Rough figures, taken from calculations and perturbed at random.

The approximate HSE06 data give the metastable (+2/+1) defect level above the top of the valence band for F on O's site next to interstitial H in ZrSiO4 (I41/amd) as about 5.59 eV.
We consider the N-vacancy pair (N_O–v_In) in InGaZnO4 (No. 10, long-range-ordered alloy) (remark: N_O–v_In(+4) may not be converged), for which the approximate r2SCAN metastable (+4/+3) defect level above the top of the valence band is 0.42 eV.
Q: What is the approximate r2SCAN metastable (+1/0) defect level above the top of the valence band for Mg on Si's site next to Si on C's site in 4H-SiC (P63mc)? A: about 0.34 eV.
Approximate HSE06 metastable (+2/+1) defect level above the top of the valence band for C on O's site next to Y on Hf's site in monoclinic HfO2 (P21/c): about 3.25 eV.
Question: For the Ge-Ti pair (Ge_Si–Ti_Si) in β-Si3N4, what is the metastable (-1/-2) defect level above the top of the valence band in approximate HSE06? Answer: 5.27 eV.
We report the approximate HSE06 metastable (-2/-3) defect level above the top of the valence band for La on Hf's site next to Sn on Hf's site in monoclinic HfO2 (P21/c) as about 4.38 eV.
Approximate HSE06 | the Ca-N pair (Ca_Ga–N_O) in monoclinic Ga2O3 (remark: Ca_Ga–N_O(+1) has rearranged away from the named sites; the host may rearrange around Ca_Ga–N_O(+1)) | metastable (+2/+1) defect level above the top of the valence band | about 0.9 eV
